Formula; Symmetry; System; Functional; κ_lat without phonon-isotope scattering [W/m-K]
Al4SnO8; C2/m; at 300 K; ML-r²SCAN; 22